Machine-learning estimates for known or invented materials (not calculations)

monoclinic ScTi2O5 [C2/c, No. 15], (10-1) surface plane by ML-r2SCAN => specific surface energy 1.16 J m-2
RaSnF6 [R32], In on Sn's site by ML-r2SCAN with HSE06 band edges (remark: further charges may be stable) => acceptor level (0/-) above E_v 2.88 eV
amorphous SiO2–Sc2O3–MgO (75.6 mol% SiO2, 11.1 mol% Sc2O3, 13.3 mol% MgO) by an ML model of a learned potential => specific mass 2.54 g/cm³
tetragonal Th4CN3 [I4/mmm, No. 139], (100) surface plane by ML-r2SCAN => specific surface energy 1.14 J m-2
cubic Rh3Sn [Pm-3m, No. 221] by ML-r2SCAN => estimated bandgap energy 0.00 eV
orthorhombic Sc21Fe3Si21PtRh14 [Cmcm, No. 63] by ML-r2SCAN => E_f -1.05 eV/atom
cubic scandium(III) oxide [Ia-3, No. 206], point defect V_Sc, at the allowed chemical potentials that minimize its formation energy by ML-r2SCAN with HSE06 band edges (remark: further charges may be stable) => formation energy with the Fermi level at midgap 2.19 eV
Ba2V8FePtO24 [P21/c], (010) surface by ML-r2SCAN => specific surface energy 0.53 J m-2
rhombohedral KAl3Ge2O9 [R32, No. 155] by ML-r2SCAN => bulk modulus 108 GPa
hexagonal Lu2TiNb9O18 [P6_322, No. 182] by ML-r2SCAN => hole mass 2.75 m_0
Sn(100)/monolayer α-In2Se3 (tetrahedral In down) contact by ML-r2SCAN+rVV10 => ideal work of separation (unrelaxed) 0.30 J m-2
tetragonal Pa2Mn2In [P4/mbm, No. 127] by ML-r2SCAN => bulk modulus 83 GPa
Sc3In contact on diamond(110) by ML-r2SCAN => specific interfacial energy 2.48 J m-2
monoclinic Al4GeO8 [P2_1, No. 4] by ML-G0W0 with spin-orbit coupling => estimated bandgap energy 6.93 eV
Rb2PaZn2Sb3O12 [P63/m] by ML-r2SCAN => estimated bandgap energy 1.84 eV
P-3m1 TiTe2(0001) on I-43m Ca4Al6O13(100) by ML-r2SCAN+rVV10 with HSE06 band edges (remark: this method failed a lab check) => barrier height Φ_Bn 3.79 eV
SrCa2RuH8 [P-3m1] by ML-r2SCAN => electron effective mass 0.71 m_0
MgSn2O5 [Cmcm], Cl on O's site by ML-HSE06 (remark: further charges may be stable) => donor level (+/0) above E_v 3.59 eV
monoclinic potassium pentafluoromanganate(III) [C2/c, No. 15] by ML-r2SCAN+U and HSE06 => static dielectric constant κ 6.07
orthorhombic Cr2Zn3Si [Fmmm, No. 69] by ML-r2SCAN => E_f -0.02 eV/atom
triclinic C18H15Cl2YO3 [P-1, No. 2] by ML-r2SCAN+rVV10 => electron effective mass 7.2 m_0
Al3Ru in contact with a-Al2O3 by ML-r2SCAN (remark: a learned potential made the glass) => work of separation W_sep without relaxation 1.62 J m-2
rhombohedral Na3Sn2ClF6 [R-3c, No. 167], point defect Pd_Na, at the allowed chemical potentials that minimize its formation energy by ML-r2SCAN with HSE06 band edges (remark: further charges may be stable) => formation energy with the Fermi level at midgap 1.37 eV
amorphous Si64B16Ti12Ta8 oxide by ML-r2SCAN+rVV10 (remark: a learned potential made the glass) => formation energy per atom -2.95 eV/atom
Fm-3m Na2O(111) on Fm-3m Na2Se(111) by ML-r2SCAN+rVV10 with HSE06 band edges => valence band offset (film relative to the substrate) -0.07 eV
a-AlLaO3 deposited on SiGe3 by ML-r2SCAN with hybrid band edges (remark: a learned potential made the glass; this method failed a lab check) => ΔE_c (barrier for electrons) 2.68 eV
S dissolved in Al at 850 K by ML-r2SCAN => Gibbs free energy of grain boundary segregation -1.02 eV
cubic AlP(100) with a tetragonal ZrO2(101) overlayer by ML-r2SCAN+rVV10 with HSE06 band edges => valence band offset (film relative to the substrate) -3.09 eV
triclinic H8Au3Se2F [P-1, No. 2], (10-1) surface plane by ML-r2SCAN+rVV10 => specific surface energy 0.23 J m-2
amorphous TiO2-SiO2 (molar ratio 80:20) by an ML model of a learned potential => specific mass 3.80 g/cm³
orthorhombic ZrTe5(010) with a cubic Fe(110) overlayer by ML-r2SCAN+rVV10 (remark: this method failed a lab check) => ideal work of separation 1.47 J m-2
tetragonal BaSm2PtO5 [#127], Mg dopant on a Sm site by ML-HSE06 (remark: further charges may be stable; 4f levels left out) => acceptor level (0/-) above E_v 0.41 eV